Q: What does ML-HSE06 + spin-orbit coupling give for an In₀.₅₆₂₅Ga₀.₄₃₇₅As₀.₈₇₅P₀.₁₂₅/In₀.₃₇₅Al₀.₆₂₅As₀.₉₃₇₅P₀.₀₆₂₅ heterostructure (substrate: InAs₀.₈₇₅P₀.₁₂₅(001)) (remark: this method failed a lab check)?
A: The conduction band discontinuity ΔE_c (positive if higher in the second layer) is 0.68 eV.

Q: What does ML-r²SCAN give for Cu₉SnGe₂ (P4/mmm)?
A: The formation energy from the elements is 0.03 eV atom⁻¹.